At the ML-r²SCAN level, V₂H on c-BN(001) shows an interfacial energy γ of 2.91 J m⁻².
According to ML-r²SCAN, Hf₅Sn₃ on Ge(001) has an interfacial energy γ of 0.16 J m⁻².
According to ML-r²SCAN, VRh₃ on c-BN(001) has an interfacial energy γ of 3.92 J m⁻².
At the ML-r²SCAN level, ZrNi3 on H-terminated diamond(111) shows an interfacial energy γ of 0.98 J m⁻².
At the ML-r²SCAN level, Ti₅Si₃ on GaN(0001) shows an interfacial energy γ of 0.38 J m⁻².
At the ML-r²SCAN level, Li on β-Ga₂O₃(001) shows an interfacial energy γ of -5.75 J m⁻².
According to ML-r²SCAN, Pd₂Ge on AlN(0001) has an interfacial energy γ of 2.29 J m⁻².
According to ML-r²SCAN, TiIr₃ on c-BN(001) has an interfacial energy γ of 3.83 J m⁻².
At the ML-r²SCAN level, Mo on GaSb(001) shows an interfacial energy γ of 1.25 J m⁻².
At the ML-r²SCAN level, Zr₃In on GaN(0001) shows an interfacial energy γ of -1.86 J m⁻².
According to ML-r²SCAN, OsO₂ on c-BN(001) has an interfacial energy γ of -1.36 J m⁻².
According to ML-r²SCAN, ZrRh₃ on AlGaAs₂(110) has an interfacial energy γ of 0.23 J m⁻².